Surrogate-model predictions for known or invented materials

SrCa3CdO5 in R3m
functional: ML-r2SCAN
cell volume per atom: 14.1 Å³ per atom

Gd<sub>3</sub>Rh<sub>4</sub>In<sub>7</sub> in C2/m
functional: ML-r2SCAN
cell volume per atom: 21.4 Å³ per atom

BRh<sub>2</sub>Al<sub>3</sub> in Imm2
functional: ML-r2SCAN
cell volume per atom: 12.8 Å³ per atom

PtF5 in C2/c
functional: ML-r²SCAN+rVV10
cell volume per atom: 12.5 Å³ per atom

Pt<sub>7</sub>InAs<sub>2</sub> in I4/mmm
functional: ML-r2SCAN
cell volume per atom: 16.7 Å³ per atom

Nb<sub>8</sub>Si<sub>26</sub>B<sub>2</sub>RhC<sub>27</sub> in Pmm2
functional: ML-r2SCAN
cell volume per atom: 11.0 Å³ per atom

AgCu<sub>9</sub>Be<sub>5</sub>Si<sub>5</sub>S<sub>20</sub> in P2<sub>1</sub>/m
functional: ML-r²SCAN+rVV10
cell volume per atom: 16.6 Å³ per atom

ZrRu<sub>2</sub>O<sub>6</sub> in Pbcn
functional: ML-r2SCAN
cell volume per atom: 11.0 Å³ per atom